Surrogate-model predictions

At the surrogate r²SCAN+rVV10 level, hexagonal WC (10-11) covered by tetragonal Hf<sub>3</sub>Si<sub>2</sub> (110) shows a work of separation W<sub>sep</sub> of 4.53 J m-2.
At the surrogate r²SCAN+rVV10 level, cubic ZrB<sub>12</sub> (111) covered by CsCl-type YbIn (111) shows a work of separation W<sub>sep</sub> of 3.63 J m-2.
According to surrogate r²SCAN+rVV10, zinc-blende ZnTe (100) covered by cubic TiRu (100) (remark: this method failed a lab check: work of separation) has a work of separation W<sub>sep</sub> of 2.08 J m-2.
According to surrogate r²SCAN+rVV10, Fm-3m PtSn2(111) on P-3m1 La2O2S(0001) (remark: this method failed a lab check: work of separation) has a work of separation W<sub>sep</sub> of 0.61 J m-2.
According to surrogate r²SCAN+rVV10, orthorhombic OsP<sub>2</sub> (101) covered by cubic TiPtSn (100) has a work of separation W<sub>sep</sub> of 2.72 J m-2.
At the surrogate r²SCAN+rVV10 level, Pt(001) on Mo-ended Mo2B(001) (CuAl2 structure) (remark: this method has passed no lab check, and failed one on pairs that react) shows a work of separation W<sub>sep</sub> of 6.16 J m-2.
According to surrogate r²SCAN+rVV10, P63/mmc WB2(0001) on Fm-3m Pt(111) has a work of separation W<sub>sep</sub> of 5.81 J m-2.
At the surrogate r²SCAN+rVV10 level, antiperovskite K<sub>3</sub>OI (100) covered by scheelite-type CaZnF<sub>4</sub> (001) shows a work of separation W<sub>sep</sub> of 1.65 J m-2.
At the surrogate r²SCAN+rVV10 level, the Sr (001)/fluorite-type BaF<sub>2</sub> (110) interface (remark: this method failed a lab check: a work of adhesion's change between two substrates) shows a work of separation W<sub>sep</sub> of 0.65 J m-2.
According to surrogate r²SCAN+rVV10, hexagonal Mg (10-11) covered by orthorhombic Fe<sub>3</sub>Al<sub>2</sub>Si<sub>4</sub> (010) has a work of separation W<sub>sep</sub> of 2.05 J m-2.
According to surrogate r²SCAN+rVV10, P6/mmm MgB2(10-11) on Ibam V6Si5(010) has a work of separation W<sub>sep</sub> of 3.1 J m-2.
According to surrogate r²SCAN+rVV10, hexagonal MoTe<sub>2</sub> (0001) covered by cubic NdSe (100) (remark: this method failed a lab check: work of separation) has a work of separation W<sub>sep</sub> of 0.63 J m-2.
At the surrogate r²SCAN+rVV10 level, the Pd (111)/spinel-type ZnGa<sub>2</sub>O<sub>4</sub> (001) interface (remark: this method failed a lab check: a work of adhesion's change between two substrates) shows a work of separation W<sub>sep</sub> of 1.4 J m-2.
At the surrogate r²SCAN+rVV10 level, hcp Tl (0001) covered by cubic Ti<sub>2</sub>C (100) shows a work of separation W<sub>sep</sub> of 1.59 J m-2.
According to surrogate r²SCAN+rVV10, anti-ThCr2Si2-type Gd<sub>2</sub>BiO<sub>2</sub> (001) covered by hexagonal VB<sub>2</sub> (10-11) has a work of separation W<sub>sep</sub> of 2.66 J m-2.
At the surrogate r²SCAN+rVV10 level, zircon-type NbBO<sub>4</sub> (100) covered by hexagonal Pd<sub>2</sub>Si (0001) (remark: this method failed a lab check: work of separation) shows a work of separation W<sub>sep</sub> of 1.25 J m-2.
At the surrogate r²SCAN+rVV10 level, the Zn (0001)/rock salt-type LiF (001) interface (remark: this method failed a lab check: a work of adhesion's change between two substrates) shows a work of separation W<sub>sep</sub> of 0.25 J m-2.
At the surrogate r²SCAN+rVV10 level, the cubic Rb2PtCl6 (110)/antifluorite Na2O (110) interface shows a work of separation W<sub>sep</sub> of 0.35 J m-2.
According to surrogate r²SCAN+rVV10, trigonal BaMg<sub>2</sub>As<sub>2</sub> (0001) covered by hexagonal AuSn (0001) (remark: this method failed a lab check: work of separation) has a work of separation W<sub>sep</sub> of 1.66 J m-2.
At the surrogate r²SCAN+rVV10 level, cubic TiN (100) covered by CsCl-type HoHg (100) shows a work of separation W<sub>sep</sub> of 2.2 J m-2.
At the surrogate r²SCAN+rVV10 level, I41/amd Sn(110) on Fm-3m Pd(111) shows a work of separation W<sub>sep</sub> of 3.14 J m-2.
At the surrogate r²SCAN+rVV10 level, triclinic HfZrO<sub>4</sub> (001) [baddeleyite (001)] covered by fcc Co (110) (remark: this method failed a lab check: work of separation) shows a work of separation W<sub>sep</sub> of 1.64 J m-2.
At the surrogate r²SCAN+rVV10 level, Fm-3m Cu(110) on I-42d CdSnAs2(101) (remark: this method failed a lab check: work of separation) shows a work of separation W<sub>sep</sub> of 1.64 J m-2.
At the surrogate r²SCAN+rVV10 level, rhombohedral LaCuO<sub>2</sub> (01-12) covered by trigonal CaZn<sub>2</sub>As<sub>2</sub> (10-11) shows a work of separation W<sub>sep</sub> of 0.87 J m-2.
At the surrogate r²SCAN+rVV10 level, the AgMg (110)/SiO<sub>2</sub> (101) (α-cristobalite type) interface (remark: this method failed a lab check: a work of adhesion's change between two substrates) shows a work of separation W<sub>sep</sub> of 0.28 J m-2.
At the surrogate r²SCAN+rVV10 level, trigonal CaCd<sub>2</sub>Sb<sub>2</sub> (0001) covered by hexagonal WC (10-10) (remark: this method failed a lab check: work of separation) shows a work of separation W<sub>sep</sub> of 1.31 J m-2.
At the surrogate r²SCAN+rVV10 level, antiperovskite Sr<sub>3</sub>BiN (110) covered by cubic LaRu<sub>2</sub> (110) (remark: this method failed a lab check: work of separation) shows a work of separation W<sub>sep</sub> of 1.96 J m-2.
According to surrogate r²SCAN+rVV10, cuprite Cu<sub>2</sub>O (110) covered by rhombohedral NiCl<sub>2</sub> (0001) has a work of separation W<sub>sep</sub> of 0.53 J m-2.
According to surrogate r²SCAN+rVV10, Fd-3m LaMg2(111) on R-3m MgAl2Se4(0001) (remark: this method failed a lab check: work of separation) has a work of separation W<sub>sep</sub> of 0.46 J m-2.
According to surrogate r²SCAN+rVV10, cubic Rb<sub>2</sub>SnCl<sub>6</sub> (100) covered by fcc Pt (111) (remark: this method failed a lab check: work of separation) has a work of separation W<sub>sep</sub> of 0.39 J m-2.
At the surrogate r²SCAN+rVV10 level, P63/mmc CrSb(0001) on P21/m MoTe2(001) shows a work of separation W<sub>sep</sub> of 1.02 J m-2.
According to surrogate r²SCAN+rVV10, P-4m2 Ga2AsP(112) [zincblende (110)] on Pnma GdScO3(100) has a work of separation W<sub>sep</sub> of 1.46 J m-2.